Surrogate-model predictions

Task: estimate the estimated HSE06 result for W on Hf's site next to interstitial C in monoclinic HfO2 (space group P21/c).
Answer: binding energy (positive if they attract) (Fermi level at the host's own trapped hole's level) -1.64 eV

Q: What does surrogate HSE06 give for the Li–Zn complex (Li_{C}–Zn_{Si}) in 4H-silicon carbide (space group P6_3mc)?
A: The binding energy (positive if they attract) (Li_C(-2) + Zn_Si(-2) → Li_C–Zn_Si(-4)) is -1.15 eV.

Q: What does ML-predicted HSE06 give for the Mg–Ni complex (Mg_{Ga}–Ni_{i}) in wurtzite gallium nitride?
A: The binding energy (positive if they attract) (Mg_Ga(-1) + Ni_i(0) → Mg_Ga–Ni_i(-1)) is 0.31 eV.

Q: What does surrogate HSE06 give for Ag on Si's site next to Sb on Si's site in diamond cubic Si (space group Fd-3m)?
A: The binding energy (positive if they attract) (Ag_Si(-2) + Sb_Si(+1) → Ag_Si–Sb_Si(-1)) is 1.09 eV.

Q: What does estimated HSE06 give for the Al–F complex (Al_{O}–F_{O}) in sapphire (alumina)?
A: The binding energy (positive if they attract) (Al_O(0) + F_O(+1) → Al_O–F_O(+1)) is 0.55 eV.

Task: estimate the surrogate HSE06 result for the C–H complex (C_{Ga}–H_{i}) in monoclinic gallium oxide.
Answer: binding energy (positive if they attract) (Fermi level at the conduction band's bottom) 1.85 eV

Task: estimate the estimated HSE06 result for the As–Hf complex (As_{N}–Hf_{Al}) in wurtzite aluminum nitride (space group P6_3mc).
Answer: binding energy (positive if they attract) (As_N(0) + Hf_Al(0) → As_N–Hf_Al(0)) 0.42 eV